Predictions of a model fitted to DFT for real and hypothetical materials:

Ca₂HfO₂S₂ in C2/m, monoclinic; ML-r2SCAN; average LO phonon energy 47.8 meV